Values estimated by a neural network for real and hypothetical materials (not simulated directly):

When the interface of BaSnO3 with SrZrO3 grown on Ba0.5Ca0.5HfO3(001) is calculated with an ML model of a dielectric-dependent hybrid with spin–orbit coupling (remark: this method failed a lab check), the conduction-band edge of the second layer above that of the first layer is 2.78 eV.

When the interface of β-Al0.25In0.5Ga1.25O3 with β-Al0.75In0.25GaO3 grown on β-Ga2O3(−201) is calculated with an ML model of a dielectric-dependent hybrid with spin–orbit coupling (remark: this method failed a lab check), the conduction-band edge of the second layer above that of the first layer is 0.56 eV.

We ran an ML model of a dielectric-dependent hybrid with spin–orbit coupling on β-Ga2O3/β-AlIn0.25Ga0.75O3 on β-Al1.25Ga0.75O3(−201) (remark: this method failed a lab check) and found that its conduction-band edge of the second layer above that of the first layer is 0.61 eV.

When the interface of PbZr0.25Sn0.75O3 with SrZr0.25Sn0.75O3 grown on BaTiO3(001) is calculated with an ML model of a dielectric-dependent hybrid with spin–orbit coupling (remark: this method failed a lab check), the conduction-band edge of the second layer above that of the first layer is 1.00 eV.

When the interface of β-Al1.25In0.25Ga0.5O3 with β-Al1.5In0.25Ga0.25O3 grown on β-Al0.5Ga1.5O3(−201) is calculated with an ML model of a dielectric-dependent hybrid with spin–orbit coupling (remark: this method failed a lab check), the conduction-band edge of the second layer above that of the first layer is 0.24 eV.

When the interface of β-(Al0.375Ga0.625)2O3 with β-AlIn0.5Ga0.5O3 grown on β-Al0.75Ga1.25O3(001) is calculated with an ML model of a dielectric-dependent hybrid with spin–orbit coupling (remark: this method failed a lab check), the conduction-band edge of the second layer above that of the first layer is -0.61 eV.

When the interface of PbZr0.75Ti0.25O3 with SrSnO3 grown on LaSc0.75In0.25O3(001) is calculated with an ML model of a dielectric-dependent hybrid with spin–orbit coupling (remark: this method failed a lab check), the conduction-band edge of the second layer above that of the first layer is -0.46 eV.

We ran an ML model of a dielectric-dependent hybrid with spin–orbit coupling on the interface of Ca0.5Pb0.5ZrO3 with PbGeO3 grown on GdScO3(001) (remark: this method failed a lab check) and found that its conduction-band edge of the second layer above that of the first layer is -3.45 eV.